Machine-learning estimates, not calculations

estimated HSE06 predicts that P on Si's site next to Re on Si's site in c-Si has a reaction energy gain for P_Si(+1) + Re_Si(0) + e⁻ → P_Si–Re_Si(0) of 0.72 eV.
ML-estimated HSE06 predicts that the nearest-neighbour configuration of the Sc_Hf substitutional defect and the Mo_Hf substitutional defect in monoclinic HfO2 (space group P21/c) has a binding energy with the Fermi level at mid-gap of 0.29 eV.
ML-predicted HSE06 predicts that the Al-on-Ga substitution directly beside Nb substituting for Ga in β-Ga2O3 has a binding energy of the pair in charge state 0 of 0.01 eV.
ML-predicted r2SCAN predicts that I migration by the vacancy mechanism in Al2O3 (space group C2/m) (θ-phase, on O's site, paired with a vacancy of O, charge +3) has a migration enthalpy of 2.74 eV.
estimated HSE06 gives vacancy-mediated Hf_Y (V_Y partner) in charge state -2 in Y2O3 (space group Ia-3) (bixbyite) a migration enthalpy of 3.17 eV.
ML-estimated HSE06 predicts that a tungsten atom occupying a hafnium site beside aluminum on the hafnium site in HfZrO4 (space group Pc) (an ordered alloy) (remark: shallow levels aren't counted) has a transition level above valence band (+1/0) of 3.36 eV.
ML-predicted HSE06 predicts that the Ag-on-Ge substitution and Be on the Si sublattice on neighbouring sites in zinc-blende SiGe (an ordered alloy) has a binding energy (positive if they attract) (Ag_Ge(+1) + Be_Si(-2) → Ag_Ge–Be_Si(-1)) of 1.11 eV.
estimated HSE06 predicts that a complex of the Ag_Ga substitutional defect and the V_Ga defect at nearest-neighbour separation in wurtzite GaN (remark: shallow levels aren't counted) has a ε(-2/-3) referenced to the valence band edge of 2.46 eV.
ML-predicted HSE06 predicts that the W_Zr-Y_Zr complex in m-ZrO2 (remark: shallow levels aren't counted) has a transition level for +1/0 relative to the VBM of 3.16 eV.
estimated HSE06 gives a Ga atom occupying a Si site paired with a N_i interstitial in 4H-SiC a complex binding energy, Ga_Si(-1) + N_i(0) → Ga_Si–N_i(-1) of 0.07 eV.
ML-estimated HSE06 gives an extra C atom between lattice sites immediately neighbouring the N_i defect in diamond (remark: shallow levels aren't counted) a distance of the +1/0 level below the conduction band of 3.77 eV.
ML-predicted HSE06 predicts that the nearest-neighbour pair of one Fe atom in an interstitial position and one Cu atom in place of a host Sc atom in bixbyite Sc2O3 (remark: shallow levels aren't counted) has a transition level below conduction band (+1/0) of 3.22 eV.
estimated HSE06 gives Zn on Mo's site next to a vacancy of S in bulk 2H-MoS2 (remark: shallow levels aren't counted) a ε(-2/-3) referenced to the valence band edge of 1.27 eV.
ML-estimated HSE06 gives a N_i interstitial beside a Be atom occupying a Cd site in zinc-blende CdTe a fixed-charge binding energy (q = -1) of 0.39 eV.
surrogate HSE06 gives the Te_Ge-V_Ge pair in germanium (remark: shallow levels aren't counted) a transition level below conduction band (-1/-2) of 0.32 eV.
ML-estimated HSE06 gives a complex of germanium in place of one tungsten atom and germanium on the tungsten site in tungstenite (WS2) (space group P63/mmc) (remark: shallow levels aren't counted) an energy of the -2/-3 transition below the conduction band bottom of 0.2 eV.